Neural-network predictions (not calculations):

compound & symmetry & theory & result \\
\hline
Ba$_{5}$Ca$_{4}$MnO$_{14}$ & #4 & ML-r2SCAN+U & hole effective mass 8.7 mₑ \\
GaAl$_{3}$N$_{4}$ & #31 & ML-HSE06 with spin-orbit coupling where it matters, averaged at 300 K, over all directions & direction-averaged hole mass from HSE06 1.49 mₑ \\
Ca$_{3}$HfSnWO$_{10}$ & #163 & ML-DFT (r2SCAN) & hole effective mass 4.3 mₑ \\
Zn$_{2}$NiMoO$_{6}$ & #107 & ML-r2SCAN+U & hole effective mass 2.61 mₑ \\
Sr$_{2}$CaIn$_{2}$As$_{4}$ & #12 & ML-r2SCAN+rVV10 & hole effective mass 0.49 mₑ \\
C$_{7}$H$_{6}$AgFP$_{4}$ & #5 & ML-r2SCAN+rVV10 & hole effective mass 2.70 mₑ \\
Tl$_{2}$Hf(IO$_{3}$)$_{6}$ & #148 & ML-DFT (r2SCAN) & hole effective mass 5.5 mₑ \\
palladium diphosphide & #14 & ML-DFT (r2SCAN) & hole effective mass 0.323 mₑ \\
K3Sn2NbSe6 & C2/m & ML-r2SCAN+rVV10 & hole effective mass 0.46 mₑ \\
Cr$_{10}$H$_{8}$BrCuN$_{2}$S & #2 & ML-r2SCAN+rVV10 & hole effective mass 9.2 mₑ \\
NaPrAs$_{2}$O$_{7}$ & #8 & ML-DFT (r2SCAN) & hole effective mass 4.5 mₑ \\
MnP2O7 & P21 & ML-r2SCAN+U & hole effective mass 8.0 mₑ \\
KInSnS4 & I-4 & ML-r2SCAN+rVV10 & hole effective mass 1.91 mₑ \\
SrBe$_{2}$WN$_{4}$ & #121 & ML-DFT (r2SCAN) & hole effective mass 1.25 mₑ \\
Cs$_{4}$BrI$_{3}$ & #221 & ML-r2SCAN+rVV10 & hole effective mass 2.20 mₑ \\
CaBi2ZrS6 & P2/c & ML-r2SCAN+rVV10 & hole effective mass 0.84 mₑ \\